Values estimated by a neural network for known or invented materials:

(Y,Be)Ox-inserted amorphous SiO2/HfO2 (inserted cations: 75% Y, 25% Be) | ML-r2SCAN meta-GGA (remark: a learned potential made the glass; this method failed a lab check; the HfO2 is largely crystalline) | threshold shift -0.304 V
orthorhombic PtAl5Sc2(201) (No. 55) | an ML model of the study of adsorption in HSE06 (starting from r2SCAN's structures) | adsorption energy of O by HSE06 -2.40 eV
4H-SiC covered by a-Zr0.9Zn0.1O1.9 | ML-r2SCAN with hybrid band edges (remark: a learned potential made the glass; this method failed a lab check) | electron barrier 0.33 eV
cubic Cu3BiCs2S4 (No. 198) | ML-r2SCAN meta-GGA | bulk modulus 18.0 GPa
weberite FeCuNa2F7 (No. 15) | ML-r2SCAN+U (remark: without LO-TO splitting) | top optical phonon 581 cm⁻¹
I41/amd HfSiO4 (100) covered by Fm-3m Cu (110) | ML-r2SCAN+rVV10 with HSE06 band edges (remark: this method failed a lab check) | electron barrier 2.53 eV
(Ca,Sn)Ox-inserted amorphous SiO2/HfO2 (inserted cations: 75% Ca, 25% Sn) | ML-r2SCAN meta-GGA (remark: a learned potential made the glass; this method failed a lab check; the HfO2 is largely crystalline) | threshold shift -0.691 V
cubic manganese monoboride (MnB) (No. 221) | ML-DFT (PBEsol) | shear modulus 167 GPa
melt-quenched amorphous As0.16Sb0.16Se0.68 | ML-r2SCAN+D3 (remark: a learned potential made the glass) | formation energy -0.04 eV/atom
Ir (001) coating on monoclinic tungsten trioxide-type WO3 (010) | ML-r2SCAN+rVV10 with HSE06 band edges | electron barrier 0.05 eV
tetragonal Au2Ru4Ta2Mg3Y2(221) (No. 127) | ML-RPBE | adsorption energy of H by RPBE -0.80 eV
OsO2 on AlN(10-10) | ML-r2SCAN with HSE06 band edges (remark: this method failed a lab check) | electron barrier 3.43 eV
Sn3Sr on amorphous ZrO2 | ML-r2SCAN meta-GGA (remark: a learned potential made the glass) | unrelaxed work of separation 1.38 J/m²
Er2AlNiGePd (Pmm2), Pd and Ge on each other's sites, charge: 0 | ML-r2SCAN meta-GGA | energy to exchange two nearby atoms 0.70 eV
Zn3O2S (Cc), (010) surface, from the bulk band edges | ML-HSE06 hybrid DFT | ionization potential 6.81 eV
Y (0001) coating on fluorite-type CoSi2 (110) | ML-r2SCAN+rVV10 (remark: this method failed a lab check) | work of separation 3.81 J/m²